Machine-learning estimates, not calculations

tetragonal ZrO2, Ar(i), q = 0 by estimated r2SCAN → hopping barrier for long-range diffusion 1.31 eV
monoclinic HfO2, complex of phosphorus substituting for hafnium and a copper atom at an interstitial site by ML-estimated HSE06 (remark: shallow levels aren't counted) → +2/0 level, VBM-referenced 3.59 eV
tetragonal SrTiO3, nearest-neighbour configuration of the N interstitial and F substituting for O by ML-estimated HSE06 (remark: shallow levels aren't counted) → ε(+4/+3) above the valence band maximum 0.75 eV
bixbyite Y2O3, Ga_O-Co_i complex by estimated HSE06 → fixed-charge binding energy for Ga_O(0) + Co_i(+1) → Ga_O–Co_i(+1) 0.9 eV